Surrogate-model predictions for materials that may not exist:

1. monoclinic Be7AlPTe7 (space group Pc), carriers: holes: ML-HSE06 with spin-orbit coupling where it matters, averaged at 300 K, over all directions ⟨m_h*⟩ (HSE06) 0.44 m0
2. SrZn6Si2 (space group P4/mmm): ML-r²SCAN plasma energy ħω_p 5.78 eV
3. BaCuGeBiSe3S (space group P-1): ML-r2SCAN+rVV10 CBM effective mass 0.44 m0
4. (110)-oriented cubic MgHfCa2 surface (space group Fm-3m): ML-r²SCAN specific surface energy 0.70 J m-2
5. (001)-oriented tetragonal Ra2HfTe2S2 surface (space group I4/mmm), from the bulk band edges: ML-r2SCAN+rVV10 VBM depth below vacuum 4.72 eV
6. glassy tantalum silicon yttrium oxynitride (Ta0.44Si0.29Y0.27O1.042N0.695): ML-HSE (remark: a learned potential made the glass) estimated band gap including tail states 3.53 eV
7. interface of SiGe (87.5% Ge) with SiGe (18.75% Ge), strained to Si0.84375Ge0.15625 (110): ML-HSE06+SOC (remark: this method failed a lab check) barrier height for holes going from Si0.125Ge0.875 to Si0.8125Ge0.1875 0.73 eV
8. PoTeSe (space group F-43m): ML-HSE06 with spin-orbit coupling estimated band gap 0.23 eV
9. monoclinic ScSb3Se6 (space group P2_1/c), neutral vacant scandium site (VSc), under scandium-rich conditions: ML-r2SCAN+rVV10 formation energy 6.40 eV
10. (101)-oriented monoclinic C10H8O6Zn surface (space group C2/c): ML-r²SCAN specific surface energy 0.21 J m-2
11. monoclinic NpO(PO4) (space group P2_1/c): ML-r²SCAN CBM effective mass 12.7 m0
12. C2/m CuAl(001) on Cmc21 BaMgF4(010): ML-r2SCAN+rVV10 with HSE06 band edges (remark: this method failed a lab check) electron barrier height 2.30 eV
13. monoclinic CaBiO3 (space group C2/c): ML-r²SCAN CBM effective mass 0.81 m0
14. Ni (space group P63/mmc), dilute Fe solute: ML-r²SCAN impurity solution energy relative to its pure element -0.24 eV
15. amorphous B66Sn34 oxide: ML-r2SCAN+rVV10 (remark: a learned potential made the glass) E 63 GPa
16. KYMo2O8 (space group C2/c), (10-1) surface, from the bulk band edges: ML-HSE VBM depth below vacuum 8.45 eV